Predictions of a model fitted to DFT for possibly hypothetical materials

Mn₃W₂F (I4̄m2), (103)-oriented surface | ML-r2SCAN | specific surface energy: 1.91 J/m^2
OsZnHf₂ (Fm3̄m), (331)-oriented surface | ML-r2SCAN | specific surface energy: 2.01 J/m^2
Pd₂La₂S₅ (Cmcm), (130)-oriented surface | ML-r2SCAN+rVV10 | specific surface energy: 0.86 J/m^2
Mo₂LaSr₂KO₉ (P2/m), (001)-oriented surface | ML-PBEsol | specific surface energy: 0.58 J/m^2
Ti₆SiW₂O₃ (Cmmm), (041)-oriented surface | ML-r2SCAN | specific surface energy: 2.07 J/m^2
cesium strontium iodide (CsSrI₃) (P2₁2₁2₁), (110)-oriented surface | ML-r2SCAN | specific surface energy: 0.15 J/m^2
Pt₆NiNb (Fmmm), (110)-oriented surface | ML-r2SCAN | specific surface energy: 2.03 J/m^2
Sn3Ge (P-4m2), (100) surface | ML-r2SCAN+rVV10 | specific surface energy: 0.82 J/m^2